Learned estimates of DFT results for possibly hypothetical materials (not first-principles results)

Calculations on Sn₃Zr₆Y₃B₄N₈ (P4̄, no. 81) with ML-r²SCAN yield a specific heat capacity at constant volume cV (T = 298 K) of 0.347 J/(g K).

Calculations on MnY₅Si₂O₁₄ (P2₁/c, no. 14) with ML-r2SCAN+U yield a specific heat capacity at constant volume cV (T = 298 K) of 0.515 J/(g K).

Calculations on SrGe(BO3)2 (R-3) with ML-r²SCAN yield a specific heat capacity at constant volume cV (T = 298 K) of 0.554 J/(g K).

Calculations on Zn2V3O8 (P1) with ML-r2SCAN+U yield a specific heat capacity at constant volume cV (T = 298 K) of 0.583 J/(g K).